Formula & Functional & Remark & Young modulus [GPa] \\
\hline
a-Al0.48B0.28Na0.14Si0.1O1.41 & ML-r2SCAN+rVV10 & a learned potential made the glass & 74 \\
a-La0.64N0.21H0.15 (2.048 g/cc) & ML-r2SCAN+rVV10 & a learned potential made the glass & 41.8 \\
amorphous silicon hafnium boron oxynitride (Si0.7Hf0.2B0.1O1.567N0.255) & ML-r2SCAN+rVV10 & a learned potential made the glass & 84 \\
amorphous Ta40Ge26Al25Zr9 oxide & ML-r2SCAN+rVV10 & a learned potential made the glass & 91 \\
amorphous Si59Tc27Al8Pb6 oxynitride with 13% N & ML-r2SCAN+rVV10 & a learned potential made the glass & 73 \\
a-Zn0.45In0.21Ga0.2Zr0.14O1.35 & ML-r2SCAN+rVV10 & a learned potential made the glass & 104 \\
a-Se0.52Mg0.23Te0.2Ge0.05 & ML-r2SCAN+rVV10 & a learned potential made the glass & 26.9 \\
amorphous Al77Hf23 oxynitride with 50% N & ML-r2SCAN+rVV10 & a learned potential made the glass & 182 \\
amorphous Ta40Fe44B16 & ML-r²SCAN & a learned potential made the glass; the modulus is about 15% above a fully relaxed glass's & 174 \\
a-BH (atomic ratio B:H = 74:26, 2.272 g/cc) & ML-r2SCAN+rVV10 & a learned potential made the glass & 321 \\
amorphous Ga56Sn28Zn16 oxide & ML-r2SCAN+rVV10 & a learned potential made the glass & 120 \\
non-crystalline 44.9Al2O3–23.2SiO2–21.7HfO2–10.1SrO (mol%) & ML-r2SCAN+rVV10 & a learned potential made the glass & 123 \\
amorphous titanium tantalum oxynitride (Ti0.94Ta0.06O0.851N0.786) & ML-r2SCAN+rVV10 & a learned potential made the glass & 160 \\
amorphous silicon magnesium oxynitride (Si0.79Mg0.21O0.952N0.559) & ML-r2SCAN+rVV10 & a learned potential made the glass & 135 \\
a-Zr0.35Hf0.34Ti0.19Nb0.12O2.06 & ML-r2SCAN+rVV10 & a learned potential made the glass & 131 \\
a-Si0.67Mg0.25P0.08O1.79 & ML-r2SCAN+rVV10 & a learned potential made the glass & 72 \\
amorphous Ta62Ba19C12Ge7 oxide & ML-r2SCAN+rVV10 & a learned potential made the glass & 69 \\
amorphous zirconium barium oxynitride (Zr0.96Ba0.04O0.692N0.845) & ML-r2SCAN+rVV10 & a learned potential made the glass & 142 \\
a-Al0.56La0.44Ox & ML-r2SCAN+rVV10 & a learned potential made the glass & 97 \\
Fe0.7Zr0.15Nb0.15 metallic glass & ML-r²SCAN & a learned potential made the glass; the modulus is about 15% above a fully relaxed glass's & 120 \\
a-Hf0.7Ti0.24La0.06O1.97 & ML-r2SCAN+rVV10 & a learned potential made the glass & 138 \\
a-B0.43Al0.32Ti0.25O1.63 & ML-r2SCAN+rVV10 & a learned potential made the glass & 87 \\
amorphous Bi32Te31Co26Al11 oxide & ML-r2SCAN+rVV10 & a learned potential made the glass & 52.1 \\
a-Al0.4Ba0.36Hf0.24O1.44 & ML-r2SCAN+rVV10 & a learned potential made the glass & 73 \\
amorphous As11Te64Se25 & ML-r2SCAN+rVV10 & a learned potential made the glass & 17.8 \\
amorphous Fe66Al8Ni15B11 & ML-r²SCAN & a learned potential made the glass; the modulus is about 15% above a fully relaxed glass's & 147 \\
amorphous Y45B24Si17Ti14 oxide & ML-r2SCAN+rVV10 & a learned potential made the glass & 94 \\
a-Si0.82Y0.11B0.07Ox & ML-r2SCAN+rVV10 & a learned potential made the glass & 64 \\
amorphous Si54Li22Mg17B7 oxide & ML-r2SCAN+rVV10 & a learned potential made the glass & 71 \\
amorphous Zr64Ti36 oxide & ML-r2SCAN+rVV10 & a learned potential made the glass & 135 \\
amorphous Sb28Si15Se57 & ML-r2SCAN+rVV10 & a learned potential made the glass & 16.4 \\
a-C-Si-H (29 at.% Si and 10 at.% H, balance C, mass density 2.204 g cm⁻³) & ML-r2SCAN+rVV10 & a learned potential made the glass & 162 \\